iron in aluminum at 800 K | ML-DFT-r2SCAN | grain boundary segregation free energy: -0.35 eV
titanium in platinum at 900 K | ML-DFT-r2SCAN | grain boundary segregation free energy: 0.04 eV
zirconium in platinum at 600 K | ML-DFT-r2SCAN | grain boundary segregation free energy: -0.18 eV
Cd in W at 600 K | ML-DFT-r2SCAN | grain boundary segregation free energy: -1.45 eV
Sr in Ag at 650 K | ML-DFT-r2SCAN | grain boundary segregation free energy: -0.89 eV
Hg in Pd at 650 K | ML-DFT-r2SCAN | grain boundary segregation free energy: -0.23 eV
technetium in copper at 900 K | ML-DFT-r2SCAN | grain boundary segregation free energy: -0.29 eV
hydrogen in platinum at 850 K | ML-DFT-r2SCAN | grain boundary segregation free energy: -0.11 eV
calcium in ruthenium at 700 K | ML-DFT-r2SCAN | grain boundary segregation free energy: -1.14 eV
Sb dissolved in Co (hcp) at 750 K | ML-DFT-r2SCAN | grain boundary segregation free energy: -0.59 eV
aluminum in rhodium at 400 K | ML-DFT-r2SCAN | grain boundary segregation free energy: -0.20 eV
boron in gold at 900 K | ML-DFT-r2SCAN | grain boundary segregation free energy: -0.21 eV